Estimated by a model fitted to DFT

Task: estimate the ML-predicted HSE06 result for Li on Zn's site next to Na on Zn's site in InGaZnO4 (space group P2/m) (an ordered alloy) (remark: shallow levels aren't counted).
Answer: transition level above valence band (0/-1) 0.68 eV

Q: What does ML-predicted HSE06 give for the 1NN complex of the C_Si substitutional defect with one C atom in place of a host Si atom in β-Si3N4?
A: The neutral-state association energy is 0.48 eV.

Q: What does ML-HSE06 give for a nearest-neighbor pair of a Co_i interstitial and substitutional N on the O sublattice in rutile SnO2 (remark: shallow levels aren't counted)?
A: The depth of the +1/0 level below the CBM is 0.22 eV.

Task: estimate the ML-predicted HSE06 result for Mg on Al's site next to Ti on Al's site in theta-Al2O3.
Answer: binding energy (positive if they attract) (Mg_Al(-1) + Ti_Al(-1) → Mg_Al–Ti_Al(-2)) -0.43 eV

Q: What does ML-estimated HSE06 give for the Si_N-O_i pair in wurtzite AlN (space group P63mc) (remark: shallow levels aren't counted)?
A: The +2/+1 thermodynamic level below the CBM is 4.1 eV.

Task: estimate the estimated HSE06 result for B on Ga's site next to Lu on Ga's site in cubic GaAs.
Answer: binding energy (positive if they attract) (B_Ga(0) + Lu_Ga(0) → B_Ga–Lu_Ga(0)) 0.15 eV

Task: estimate the ML-predicted HSE06 result for the Te_O-Cl_i pair in rutile GeO2.
Answer: pair binding energy at total charge +3 0.12 eV

Task: estimate the ML-estimated HSE06 result for a Li atom occupying a Ca site paired with a K interstitial in CaF2 (space group Fm-3m) (remark: shallow levels aren't counted).
Answer: (+1/0) level measured from the valence band maximum 0.94 eV

Q: What does ML-estimated HSE06 give for a complex of one F atom in place of a host C atom and the Al_C substitutional defect at nearest-neighbour separation in 4H-SiC?
A: The equilibrium binding energy at the conduction band's bottom is 1.42 eV.

Q: What does ML-HSE06 give for Ag in place of one Be atom paired with a H atom at an interstitial site in wurtzite BeO?
A: The binding energy for Ag_Be(-1) + H_i(+1) → Ag_Be–H_i(0) is 1.5 eV.

Q: What does ML-r2SCAN give for Mg_i in charge state +2 in ZrO2 (space group P42/nmc) (tetragonal)?
A: The migration energy is 2.08 eV.

Q: What does estimated HSE06 give for mobile interstitial Mo carrying total charge +2 in ZnO (space group P63mc) (wurtzite)?
A: The migration barrier is 1.16 eV.

Q: What does ML-estimated HSE06 give for interstitial Cr next to interstitial Fe in silicon?
A: The binding energy (positive if they attract) (Fermi level at the valence band's top) is 0.14 eV.

Task: estimate the estimated HSE06 result for chlorine substituting for sulfur paired with a V_W vacancy in bulk 2H-WS2.
Answer: neutral complex dissociation energy 2.65 eV

Q: What does ML-DFT-HSE06 give for F on O's site next to interstitial vanadium (V, which isn't a vacancy) in cubic Y2O3 (space group Ia-3) (remark: shallow levels aren't counted)?
A: The (0/-) defect level above the top of the valence band is 4.96 eV.

Task: estimate the surrogate HSE06 result for the Hf monovacancy as a nearest neighbour of an empty Hf lattice site in polar orthorhombic HfO2 (remark: shallow levels aren't counted).
Answer: transition level for -4/-8 relative to the VBM 2.57 eV